According to ML-r2SCAN+rVV10, the interface between Pb (001) and YB6 (111) (remark: this method failed a lab check) has a reversible work per unit area to separate the interface into two free surfaces of 0.7 J/m². At the ML-r2SCAN+rVV10 level, the interface between Au (001) and AlF3 (11−20) (remark: this method failed a lab check) shows a reversible work per unit area to separate the interface into two free surfaces of 0.3 J/m². At the ML-r2SCAN+rVV10 level, the interface between Ru (0001) and V2O5 (001) (remark: this method failed a lab check) shows a reversible work per unit area to separate the interface into two free surfaces of 1.4 J/m². According to ML-r2SCAN+rVV10, the interface between Li (110) and Y2Si2O7 (111) (remark: this method failed a lab check) has a reversible work per unit area to separate the interface into two free surfaces of 1.0 J/m². At the ML-r2SCAN+rVV10 level, the interface between Mg (0001) and YAlO3 (100) (remark: this method failed a lab check) shows a reversible work per unit area to separate the interface into two free surfaces of 1.0 J/m². At the ML-r2SCAN+rVV10 level, Os(0001) on B-ended HfB2(0001) (aluminium diboride structure) (remark: this method failed a lab check) shows a reversible work per unit area to separate the interface into two free surfaces of 5.3 J/m². According to ML-r2SCAN+rVV10, the interface between In (101) and C54-structured TiSi2 (111) (remark: this method failed a lab check) has a reversible work per unit area to separate the interface into two free surfaces of 1.3 J/m². According to ML-r2SCAN+rVV10, the interface between Ir (001) and β-gallia-structured Ga2O3 (010) (remark: this method failed a lab check) has a reversible work per unit area to separate the interface into two free surfaces of 2.5 J/m².